Estimated by a model fitted to DFT

Calculations on N migration by the interstitial mechanism in ZrSiO4 [I41/amd] (zircon-type, charge +1) with ML-predicted DFT-r2SCAN yield a migration barrier of 1.92 eV.

With ML-predicted DFT-HSE06, we obtain for vacancy-assisted diffusion of substitutional gallium on carbon sites in diamond-cubic carbon [Fd-3m, cubic] (1+ charge state) a migration barrier of 9.41 eV.

Calculations on Fe(i) migration in zinc blende ZnTe [F-43m, cubic] (3+ charge state) with ML-estimated DFT-r2SCAN yield a migration barrier of 0.72 eV.

With ML-estimated DFT-HSE06, we obtain for vacancy-assisted diffusion of substitutional tantalum on indium sites in bixbyite indium(III) oxide [Ia-3, cubic] (2- charge state) a migration barrier of 2.91 eV.

With surrogate DFT-r2SCAN, we obtain for Se(i) migration in zinc blende boron arsenide [F-43m, cubic] (2+ charge state) a migration barrier of 2.03 eV.

With ML-DFT-r2SCAN, we obtain for La migration by the vacancy mechanism in TiN [Fm-3m] (rock-salt, on N's site, paired with a vacancy of N) a migration barrier of 3.89 eV.

With ML-predicted DFT-r2SCAN, we obtain for H(i) migration in wurtzite zinc oxide [P63mc, hexagonal] (1- charge state) a migration barrier of 1.2 eV.

With ML-predicted DFT-r2SCAN, we obtain for Be migration by the interstitial mechanism in WS2 [P63/mmc] (bulk 2H, charge +2) a migration barrier of 0.63 eV.

Calculations on Pt(i) migration in hexagonal boron nitride [P63/mmc, hexagonal] (2+ charge state) with ML-estimated DFT-HSE06 yield a migration barrier of 0.59 eV.

With ML-estimated DFT-r2SCAN, we obtain for Sc(i) migration in 4H-silicon carbide [P63mc, hexagonal] (3+ charge state) a migration barrier of 2.27 eV.

With surrogate DFT-r2SCAN, we obtain for Br(i) migration in hexagonal lanthana [P-3m1, trigonal] (3+ charge state) a migration barrier of 1.57 eV.

Calculations on Mo(i) migration in zinc blende indium phosphide [F-43m, cubic] (1+ charge state) with ML-DFT-r2SCAN yield a migration barrier of 1.04 eV.

Calculations on Br(i) migration in wurtzite beryllium oxide [P63mc, hexagonal] (1+ charge state) with ML-estimated DFT-r2SCAN yield a migration barrier of 1.91 eV.

With estimated DFT-r2SCAN, we obtain for Ca(i) migration in bulk 2H-molybdenum disulphide [P63/mmc, hexagonal] (2+ charge state) a migration barrier of 1.4 eV.

Calculations on vacancy-assisted diffusion of substitutional selenium on tungsten sites in bcc tungsten [Im-3m, cubic] with ML-DFT-r2SCAN yield a migration barrier of 2.18 eV.

With ML-DFT-HSE06, we obtain for Co(i) migration in wurtzite aluminum nitride [P63mc, hexagonal] (2+ charge state) a migration barrier of 1.64 eV.

With estimated DFT-HSE06, we obtain for Br(i) migration in orthorhombic yttrium fluoride [Pnma, orthorhombic] (1+ charge state) a migration barrier of 0.98 eV.